Estimates for ideal, clean interfaces

[surrogate r2SCAN+rVV10] cubic ThGe(100) on a tetragonal Hf₂Ge(101) substrate: interfacial work of separation = 2.34 J/m²
[surrogate r2SCAN+rVV10] orthorhombic Bi₂S₃(100) on a cubic RbCaF₃(110) substrate: interfacial work of separation = 0.37 J/m²
[surrogate r2SCAN+rVV10] R-3c LaAlO3(10-14) on Ia-3 Y2O3(110): interfacial work of separation = 1.7 J/m²
[surrogate r2SCAN+rVV10] P-3m1 Pr2O3(0001) on P63/mmc TlInS2(0001): interfacial work of separation = 0.33 J/m²
[surrogate r2SCAN+rVV10] hexagonal Ru(0001) on a cubic NdZn(110) substrate: interfacial work of separation = 3.54 J/m²
[surrogate r2SCAN+rVV10] cubic FeCo(110) on a cubic MgPd(110) substrate: interfacial work of separation = 3.25 J/m²
[surrogate r2SCAN+rVV10] hexagonal PbI₂(0001) on a rhombohedral TlErS₂(0001) substrate: interfacial work of separation = 0.18 J/m²
[surrogate r2SCAN+rVV10] cubic ThSe(100) on a hexagonal YCu₅(0001) substrate: interfacial work of separation = 1.85 J/m²
[surrogate r2SCAN+rVV10] hexagonal Pt₂Si₃(0001) on an orthorhombic Ag₂BaSnS₄(010) substrate (remark: this method failed a lab check: work of separation): interfacial work of separation = 0.93 J/m²
[surrogate r2SCAN+rVV10] cubic Au(110) on a hexagonal MgB₂(10-11) substrate: interfacial work of separation = 2.35 J/m²
[surrogate r2SCAN+rVV10] Pbca ZnAs(100) on I41/a SrWO4(101): interfacial work of separation = 0.44 J/m²
[surrogate r2SCAN+rVV10] cubic LuS(100) on an orthorhombic GeS(100) substrate (remark: this method failed a lab check: work of separation): interfacial work of separation = 0.86 J/m²
[surrogate r2SCAN+rVV10] Im-3m Mo(100) on Pm-3m HoMg(110): interfacial work of separation = 3.35 J/m²
[surrogate r2SCAN+rVV10] orthorhombic AlGaN₂(100) [wurtzite (11-20)] on a cubic AlSb(110) substrate: interfacial work of separation = 1.01 J/m²
[surrogate r2SCAN+rVV10] cubic PrH₂(111) on a tetragonal CuInS₂(101) substrate (remark: this method failed a lab check: work of separation): interfacial work of separation = 1.42 J/m²
[surrogate r2SCAN+rVV10] cubic TmIn₃(110) on a tetragonal NaMgAs(001) substrate (remark: this method failed a lab check: work of separation): interfacial work of separation = 0.78 J/m²
[surrogate r2SCAN+rVV10] cubic Cu(100) on a cubic LaN(100) substrate (remark: this method failed a lab check: work of separation): interfacial work of separation = 1.7 J/m²
[surrogate r2SCAN+rVV10] Pm-3m TmIn3(110) on P63/mmc Zn(0001): interfacial work of separation = 1.58 J/m²
[surrogate r2SCAN+rVV10] trigonal CaMg₂N₂(0001) on a tetragonal AuBr(001) substrate: interfacial work of separation = 0.43 J/m²
[surrogate r2SCAN+rVV10] Cu₃Au(111) on PdCoO₂(01−12) (delafossite structure) (remark: this method has passed no lab check, and failed one on pairs that react): interfacial work of separation = 1.95 J/m²
[surrogate r2SCAN+rVV10] cubic V₃Si(110) on a hexagonal Ti₂GaN(0001) substrate: interfacial work of separation = 4.2 J/m²
[surrogate r2SCAN+rVV10] rhombohedral Ni₃Se₂(11-20) on a cubic HoRh(100) substrate: interfacial work of separation = 3.42 J/m²
[surrogate r2SCAN+rVV10] cubic LaPt₂(111) on a cubic ZrRh₃(111) substrate: interfacial work of separation = 3.87 J/m²
[surrogate r2SCAN+rVV10] tetragonal FePt(101) on an orthorhombic GdAlO₃(110) substrate (remark: this method failed a lab check: work of separation): interfacial work of separation = 1.23 J/m²